Neither calculated nor measured, every value below is a machine-learned model's estimate of what the named method would find. Some random noise has been added.

System: the vacancy-Ni pair (VGe–NiGe) in rutile GeO2; functional: surrogate HSE06; association energy for neutral pair from neutral constituents (isolated defects minus complex): 0.8 eV.
We report the surrogate HSE06 binding energy (positive if they attract) (between neutral defects) for a pair made of a sulfur dopant on a silicon site and an interstitial vanadium atom in zinc blende Si0.5Ge0.5 (ordered alloy phase) as about 1.33 eV.
For Ir(001) bonded to antifluorite-structured Na2O(111) with fluorine at 10.6 atoms per nm² in between (remark: not checked against measurements), we find the surrogate r2SCAN relaxed work of separation (cost per unit area of detaching the film, with the impurity on the more favourable face) to be about 1.2 J/m^2.
We report the surrogate r2SCAN interfacial work of separation for Bi(0001)/MoN-terminated δ-MoN-structured MoN(11-20) with 10.8 atoms of carbon per square nanometre between film and substrate (remark: not checked against measurements) as 0.4 J/m^2.
For NiAl(110) bonded to CrB-structured VB(101) with 8.9 atoms/nm² of chromium in between (remark: this method has passed no lab check, and failed one on pairs that react), the work of separation (relaxed separated slabs minus the joined interface, per unit area, with the impurity on its preferred side) expected from surrogate r2SCAN+rVV10 is 3.9 J/m^2.
